Machine-learning estimates, not calculations

ML-r2SCAN+rVV10 predicts that the orthorhombic Fe3Al2Si4(021)/monoclinic Cu2SiSe3(010) interface (remark: this method failed a lab check: work of separation) has a work of separation of 1.55 J/m². ML-r2SCAN+rVV10 predicts that the cubic BaZrO3(110)/cubic BeS(110) interface has a work of separation of 1.46 J/m². ML-r2SCAN+rVV10 predicts that the orthorhombic SrRuO3(100)/orthorhombic Sb2Se3(100) interface (remark: this method failed a lab check: work of separation) has a work of separation of 0.92 J/m². ML-r2SCAN+rVV10 gives a Cu(001)/MgSiN2(100) stack (remark: this method failed its lab check) a work of separation of 1.92 J/m². ML-r2SCAN+rVV10 gives P63/mmc PtSn(10-11) on R-3m CuGaO2(01-12) (remark: this method failed a lab check: work of separation) a work of separation of 1.17 J/m². ML-r2SCAN+rVV10 gives P42/mnm Ti2N(110) on P63/mmc Ti(10-10) a work of separation of 4.56 J/m². ML-r2SCAN+rVV10 gives P21/c Ba3As14(010) on Pm-3m TlBr(110) a work of separation of 0.37 J/m². ML-r2SCAN+rVV10 predicts that the tetragonal NbP(101)/rhombohedral CuInO2(01-12) interface (remark: this method failed a lab check: work of separation) has a work of separation of 2.38 J/m². ML-r2SCAN+rVV10 gives the hexagonal Ti2AlN(0001)/cubic LuMg(111) interface a work of separation of 2.79 J/m². ML-r2SCAN+rVV10 predicts that the tetragonal Ba2CaWO6(110)/tetragonal ZnIn2Se4(100) interface has a work of separation of 0.37 J/m². ML-r2SCAN+rVV10 predicts that the cubic NdPt2(100)/tetragonal Mo2N(001) interface has a work of separation of 2.88 J/m². ML-r2SCAN+rVV10 gives the orthorhombic Cu2SnTe3(121)/orthorhombic CsCuO(110) interface (remark: this method failed a lab check: work of separation) a work of separation of 0.48 J/m². ML-r2SCAN+rVV10 predicts that Pm-3m ThRh3(100) on Pm-3m HoMg(100) has a work of separation of 4.21 J/m². ML-r2SCAN+rVV10 gives the cubic Pt(110)/hexagonal WS2(0001) interface (remark: this method failed a lab check: work of separation) a work of separation of 1.61 J/m². ML-r2SCAN+rVV10 gives the tetragonal Ta2Ni(211)/rhombohedral As(0001) interface a work of separation of 3.09 J/m². ML-r2SCAN+rVV10 predicts that the monoclinic TaAs2(20-1)/tetragonal YB4(001) interface has a work of separation of 2.41 J/m². ML-r2SCAN+rVV10 gives P63/mmc AlTi4N3(0001) on P-3m1 Co2AlSi2(0001) a work of separation of 4.56 J/m². ML-r2SCAN+rVV10 predicts that an Al(001)/BaSO4(100) stack (remark: this method failed a lab check: a work of adhesion's change between two substrates) has a work of separation of 0.52 J/m². ML-r2SCAN+rVV10 predicts that the hexagonal YCo5(0001)/cubic CdSe(110) interface (remark: this method failed a lab check: work of separation) has a work of separation of 1.71 J/m². ML-r2SCAN+rVV10 gives the tetragonal RuO2(101)/hexagonal CdBr2(0001) [4H polytype] interface (remark: this method failed a lab check: work of separation) a work of separation of 0.31 J/m². ML-r2SCAN+rVV10 gives Pnma PtGe(001) on Pnma ZrGe(001) a work of separation of 2.08 J/m². ML-r2SCAN+rVV10 gives the tetragonal BaHCl(001)/tetragonal Cu2CdSiTe4(001) interface a work of separation of 0.36 J/m². ML-r2SCAN+rVV10 gives the cubic Rh(111)/cubic LaRu2(110) interface a work of separation of 4.2 J/m². ML-r2SCAN+rVV10 gives the monoclinic TaAs2(20-1)/hexagonal Er(10-11) interface a work of separation of 3.35 J/m².